## PrPdSb<sub>2</sub> [No. 129]
ML-r²SCAN results
free-carrier plasma frequency: 3.95 eV

## Hf<sub>2</sub>SnHgN<sub>4</sub> [No. 31]
ML-r2SCAN, without spin-orbit coupling, over all directions results
electron effective mass m*: 0.49 m_e